ML-r2SCAN+U+rVV10 and HSE06 gives VO4BFH (No. 19) a lattice contribution to the static dielectric constant of 4.48.